Output of a DFT surrogate for materials that may not exist (not first-principles results)

Calculations on Sn4Co4La3 [C2/m] with ML-r2SCAN meta-GGA yield a free-carrier plasma frequency of 1.5 eV.